Surrogate-model predictions

baddeleyite (ZrO2), Be_Zr-Ga_Zr complex by ML-estimated HSE → binding energy (Be_Zr^{+1} + Ga_Zr^{0} -> (Be_Zr–Ga_Zr)^{+1}, energy cost of separating the pair) 1.24 eV
hafnon (HfSiO4), V_Hf-Na_i complex by ML-estimated HSE → binding energy (V_Hf^{0} + Na_i^{+1} -> (V_Hf–Na_i)^{+1}, energy cost of separating the pair) 2.2 eV
β-Ga2O3 (space group C2/m), Be on Ga's site next to K on Ga's site by ML-estimated HSE → binding energy (neutral defects, energy cost of separating the pair) 1.48 eV
HfO2 (space group Pca21), Ca on Hf's site next to Y on Hf's site by ML-estimated HSE → binding energy (Ca_Hf^{0} + Y_Hf^{-1} -> (Ca_Hf–Y_Hf)^{-1}, energy cost of separating the pair) 0.3 eV